ML-r2SCAN+rVV10 gives Y10Sb5O21F3 (C2/m) a hole mass of 2.49 m_e. ML-r2SCAN gives CaIn2F8 (P2_1/c) a hole mass of 12.8 m_e.